Estimates, from a fitted model

Each compound, then its ML-estimated energy gap [electron volts]
CaPH5S4.2O1.8: 4.03
yttrium silver mercury telluride YAgHgTe3: 0.97
Cu(MgAs)2: 1.02
Li2 O9 Te3 Zn2: 4.02
Ba0.1Sr0.9Li2Ta2O7: 3.89
Tl2Pt3Se4: 1.00
K0.1Na0.9ScTe2: 1.40
sodium rhenium sulfide Na3ReS5: 1.90
As2 Rb2 S10 Sn3: 2.27
As2 Cu3 Ge1 O10: 3.08
KNb3Re0.1Te1.9O12: 3.38
lithium tungsten oxide LiWO2: 1.36
thallium magnesium oxide TlMgO3: 2.51
calcium indium selenide Ca2In2Se5: 2.11
samarium europium oxide Sm2EuO4: 2.42
As1 Bi1 Ge1 Mn1 S6: 1.53
Fe1 Ge1 O5 Y1: 2.42
cesium platinum fluoride Cs2PtF4: 3.00
HgP4Br2O6: 4.01
CdBi6S8I4: 1.46
CsP0.9N0.1: 1.13
cesium potassium vanadium oxide Cs0.5K1.5V3O8: 1.17
terbium platinum copper selenide Tb0.2Pt0.8Cu3Se3: 0.62
Na2Fe0.2Cu0.8H4O4: 2.83